# Properties predicted by machine learning for real and hypothetical materials (not simulated directly)

NbMoSe4 bilayer
functional: ML-r²SCAN+rVV10
remark: this method failed a lab check
work of separation W_sep: 0.373 J m⁻²

CdPSe3 bilayer
functional: ML-r²SCAN+rVV10
remark: this method failed a lab check
work of separation W_sep: 0.249 J m⁻²

AuSe bilayer
functional: ML-r²SCAN+rVV10
remark: this method failed a lab check
work of separation W_sep: 0.400 J m⁻²

Pd3Pb2S2 bilayer
functional: ML-r²SCAN+rVV10
remark: this method failed a lab check
work of separation W_sep: 0.521 J m⁻²

bilayer ZrTe2
functional: ML-r²SCAN+rVV10
remark: this method failed a lab check
work of separation W_sep: 0.323 J m⁻²

SbPO3 bilayer
functional: ML-r²SCAN+rVV10
remark: this method failed a lab check
work of separation W_sep: 0.316 J m⁻²

V5Sb2Ni4 bilayer
functional: ML-r²SCAN+rVV10
remark: this method failed a lab check
work of separation W_sep: 0.410 J m⁻²

bilayer Ta3FeSe8
functional: ML-r²SCAN+rVV10
remark: this method failed a lab check
work of separation W_sep: 0.337 J m⁻²

ZnNbSe3 bilayer
functional: ML-r²SCAN+rVV10
remark: this method failed a lab check
work of separation W_sep: 0.344 J m⁻²

CrTeCl bilayer
functional: ML-r²SCAN+rVV10
remark: this method failed a lab check
work of separation W_sep: 0.253 J m⁻²

Ta2Te3 bilayer
functional: ML-r²SCAN+rVV10
remark: this method failed a lab check
work of separation W_sep: 0.352 J m⁻²

bilayer LaOI
functional: ML-r²SCAN+rVV10
remark: this method failed a lab check
work of separation W_sep: 0.257 J m⁻²

NbTe4I bilayer
functional: ML-r²SCAN+rVV10
remark: this method failed a lab check
work of separation W_sep: 0.284 J m⁻²

bilayer La2I5
functional: ML-r²SCAN+rVV10
remark: this method failed a lab check
work of separation W_sep: 0.222 J m⁻²

VSe2Ni2 bilayer
functional: ML-r²SCAN+rVV10
remark: this method failed a lab check
work of separation W_sep: 0.395 J m⁻²

GaTeI bilayer
functional: ML-r²SCAN+rVV10
remark: this method failed a lab check
work of separation W_sep: 0.206 J m⁻²